a SrMg₂As₂(0001) (P3̄m1)/BaTiO₃(110) (P4mm) stack was studied in ML-r²SCAN+rVV10 with HSE06 band edges, where its valence band lineup (SrMg₂As₂ measured from BaTiO₃) equals 3.15 eV.

An O antisite on the F site in SrGa(BO₃)F₂ (P6₃/m) (defect formation energy minimized over growth conditions) was studied in ML-r²SCAN with HSE06 band edges (remark: further charges may be stable), where its defect formation energy E^f for a mid-gap Fermi level equals 0.90 eV.

Within ML-r²SCAN, Na₄CrInI₂O₁₂ (Ia3̄) is found to have an ε_∞ (r2SCAN) of 3.86.

CuAu(110) (P4/mmm) grown on RbI(110) (Fm3̄m) was studied in ML-r²SCAN+rVV10 (remark: this method failed a lab check), where its ideal work of separation (W_sep) equals 0.54 J m⁻².

Within ML-HSE, the (010) facet of Ba₂Sb₂Se₆ (P2₁/c) (from the bulk band edges) is found to have an IP of 5.22 eV.

Within ML-r²SCAN+U, V₂CaFeO₆ (R3) is found to have a bulk modulus of 183 GPa.

Fe₃Cd₂Pt (P6₃/mmc) was studied in ML-r²SCAN, where its formation enthalpy equals -0.02 eV per atom.

Within ML-r²SCAN with hybrid band edges, the interface between a-AlLuN₂ and GaN (remark: a learned potential made the glass; this method failed a lab check) is found to have a conduction band lineup (AlLuN₂ measured from GaN) of 0.58 eV.

The (101̄) facet of Tl₂ZnB₂O₅ (P1̄) was studied in ML-r²SCAN, where its surface energy per unit area equals 0.18 J m⁻².

Within ML-r²SCAN+U, MgCoP₂O₇ (P2₁/c) (300 K) is found to have a k_L (no isotope scattering) of 4.6 W m⁻¹ K⁻¹.

Within ML-BEEF-vdW, on RPBE's structures, the (001) surface of ZrTa3C4 (I4/mmm) is found to have a CO adsorption energy (BEEF-vdW) of -0.70 eV.

Within ML-r²SCAN+rVV10, Cs₅NaI₆ (C2/m) is found to have a m_e* of 0.36 m_0.

Within ML-r²SCAN with HSE06 band edges, Hf₂Cu in contact with GaAs(110) (remark: this method failed a lab check) is found to have an electron Schottky barrier of 0.43 eV.

Within ML-r²SCAN+rVV10, C₈H₁₆N₂O₄ (P2₁) is found to have a bulk modulus of 18.1 GPa.

Within ML-r²SCAN, amorphous Si69Ta31 oxide (remark: a learned potential made the glass) is found to have a predicted gap with tail states of 4.17 eV.

Within ML-GGA-PBEsol, the (111) facet of L21 Fe₂TaGa is found to have a surface energy per unit area of 3.33 J m⁻².

Within ML-r²SCAN, Ca2Zr9Cu3Si4Ni4 (P-4m2) is found to have a predicted E_gap of 0.00 eV.

Within ML-r²SCAN+rVV10, glassy Nb₂O₅-Y₂O₃-Ta₂O₅-PbO (24.5 mol% Y₂O₃, 14.7 mol% Ta₂O₅ and 3.9 mol% PbO, balance Nb₂O₅) (remark: a learned potential made the glass) is found to have a modulus of elasticity of 82 GPa.

The dilute limit of Si doping in La (P6₃/mmc) was studied in ML-r²SCAN, where its heat of solution with respect to the pure elemental solute equals -1.04 eV.

K₃YNb₂O₈ (R3̄m) was studied in ML-r²SCAN, where its formation enthalpy equals -2.84 eV per atom.

KB₂SbO₆ (Pnma) was studied in ML-r²SCAN, where its m_h* equals 6.3 m_0.

RhGa in contact with 3C-SiC(100) was studied in ML-r²SCAN with HSE06 band edges (remark: this method failed a lab check), where its electron Schottky barrier equals 0.84 eV.

glassy H₀.₅₂C₀.₃₇Si₀.₁₁ (1.887 g/cc) was studied in ML-r²SCAN (remark: a learned potential made the glass), where its static dielectric constant equals 4.89.

Within ML-r²SCAN and r²SCAN+rVV10, ordered SrTe₀.₂₅Se₀.₇₅ (R3̄m) is found to have a static relative permittivity of 10.3.

Within ML-r²SCAN, BaCoInGe₂ (I4̄m2) is found to have a bulk modulus of 55 GPa.

Within ML-r²SCAN+rVV10, bilayer Nb3Br8 (remark: this method failed a lab check) is found to have a work of adhesion (W_ad) of 0.235 J m⁻².

Within an ML model of a dielectric-dependent hybrid+SOC, PbZrO3/LaScO3 on NaTaO3(001) (remark: this method failed a lab check) is found to have a conduction band lineup (LaScO₃ measured from PbZrO₃) of 2.27 eV.

Within ML-r²SCAN+rVV10, Sb₂TeS₂ in bilayer form (remark: this method failed a lab check) is found to have a work of adhesion (W_ad) of 0.298 J m⁻².

A N-on-S substitution in Al₂S₃ (I4₁/amd) (defect formation energy minimized over growth conditions) was studied in ML-r²SCAN with HSE06 band edges (remark: further charges may be stable), where its defect formation energy E^f for a mid-gap Fermi level equals 1.40 eV.

Within ML-r²SCAN+U, the (001) facet of NaNi₂CoO₆ (P2/m) is found to have an IP of 4.28 eV.

Within ML-r²SCAN+rVV10 with HSE06 band edges, the ZrSiS–single-layer h-BN interface (remark: this method failed a lab check) is found to have an electron Schottky barrier of 3.70 eV.

The calcium–lanthanum anti-site defect pair in CaLaPt (F4̄3m) (charge: 0) was studied in ML-r²SCAN, where its antisite pair formation energy (nearby sites) equals -0.28 eV.